Machine-learning estimates, not calculations

| Formula | Space group | Case | Method | Result |
|---|---|---|---|---|
| tetragonal ZrO₂ | P4₂/nmc, #137 | migration of the bismuth interstitial, 1+ charge state | ML-estimated DFT (r2SCAN) | migration barrier 1.26 eV |
| alpha-Al2O3 | R-3c | As on Al's site next to Sn on Al's site | estimated hybrid DFT (HSE06) | binding energy of the complex (neutral defects, energy cost of separating the pair) 0.58 eV |
| beta-Si₃N₄ | - | germanium incorporated on the silicon sublattice complexed with beryllium incorporated on the silicon sublattice (GeSi–BeSi) | surrogate hybrid DFT (HSE06) | binding energy of the complex ((Be_Si–Ge_Si)⁻⁴ from Be_Si⁻² + Ge_Si⁻², energy cost of separating the pair) -1.46 eV |
| o-HfO₂ | Pca2₁, #29 | lithium interstitial complexed with the hydrogen interstitial (Liᵢ–Hᵢ) | ML-predicted hybrid DFT (HSE06) | binding energy of the complex ((Hᵢ–Liᵢ)⁻² from Hᵢ⁻¹ + Liᵢ⁻¹, energy cost of separating the pair) 0.36 eV |
| GaN | - | copper interstitial complexed with hafnium incorporated on the gallium sublattice (Cuᵢ–Hf_Ga) | ML-hybrid DFT (HSE06) | binding energy of the complex ((Hf_Ga–Cuᵢ)⁺² from Hf_Ga⁺¹ + Cuᵢ⁺¹, energy cost of separating the pair) -0.22 eV |